Properties predicted by machine learning for known or invented materials (not first-principles results).

Crystal	Space group	Theory	Plasma frequency ω_p [eV]
Cu5Au4In	P-1, #2	ML-r²SCAN	7.44